Estimates from a network trained on simulations for materials that may not exist.

Within ML-r²SCAN+rVV10, a-Ba₄₁La₇.₂O₅₁.₈ (remark: a learned potential made the glass) is found to have a Young's modulus of 39 GPa. amorphous germanium-tellurium-sulfur (27 at.% Ge, 34 at.% Te and 39 at.% S) was studied in ML-r²SCAN+rVV10 (remark: a learned potential made the glass), where its Young's modulus equals 19 GPa. a-Si₃₀.₁Sr₄.₉O₆₅ was studied in ML-r²SCAN+rVV10 (remark: a learned potential made the glass), where its Young's modulus equals 63 GPa. Within ML-r²SCAN+rVV10, a-Si₂₄.₆Na₁₃.₁Mg₃.₃O₅₉ (remark: a learned potential made the glass) is found to have a Young's modulus of 56 GPa. Within ML-r2SCAN meta-GGA, amorphous Ni64Si32P4 (remark: a learned potential made the glass; the modulus is about 15% above a fully relaxed glass's) is found to have a Young's modulus of 140 GPa. Within ML-r²SCAN+rVV10, amorphous gallium-germanium-selenium (29 at.% Ga, 10 at.% Ge and 61 at.% Se) (remark: a learned potential made the glass) is found to have a Young's modulus of 31 GPa. Within ML-r2SCAN meta-GGA, zirconium-nickel-aluminum metallic glass (73 at.% Zr, 22 at.% Ni and 5 at.% Al) (remark: a learned potential made the glass; the modulus is about 15% above a fully relaxed glass's) is found to have a Young's modulus of 74 GPa. Within ML-r²SCAN+rVV10, a-In₂₂.₄Bi₁₇.₆O₆₀ (remark: a learned potential made the glass) is found to have a Young's modulus of 65 GPa. Within ML-r²SCAN+rVV10, amorphous tantalum-germanium-antimony (57 at.% Ta, 13 at.% Ge and 30 at.% Sb) (remark: a learned potential made the glass) is found to have a Young's modulus of 104 GPa. a-Zn₄₃.₉Al₂.₄In₂.₄O₅₁.₂ was studied in ML-r²SCAN+rVV10 (remark: a learned potential made the glass), where its Young's modulus equals 91 GPa. Within ML-r²SCAN+rVV10, amorphous germanium-tellurium-selenium (42 at.% Ge, 33 at.% Te and 25 at.% Se) (remark: a learned potential made the glass) is found to have a Young's modulus of 24 GPa. a-C:H (63 at.% C and 37 at.% H, 2.425 g/cc) was studied in ML-r²SCAN+rVV10 (remark: a learned potential made the glass), where its Young's modulus equals 357 GPa. Within ML-r²SCAN+rVV10, a-Hf₂₇.₃Te₃.₇Zr₂.₃O₆₆.₇ (remark: a learned potential made the glass) is found to have a Young's modulus of 132 GPa. non-crystalline 60SiO₂–25TiO₂–15HfO₂ (mol%) was studied in ML-r²SCAN+rVV10 (remark: a learned potential made the glass), where its Young's modulus equals 73 GPa. Within ML-r²SCAN+rVV10, amorphous zinc-germanium-antimony-selenium (17 at.% Zn, 21 at.% Ge, 41 at.% Sb and 21 at.% Se) (remark: a learned potential made the glass) is found to have a Young's modulus of 41 GPa. Within ML-r²SCAN+rVV10, amorphous Si81As19 oxide (remark: a learned potential made the glass) is found to have a Young's modulus of 60 GPa.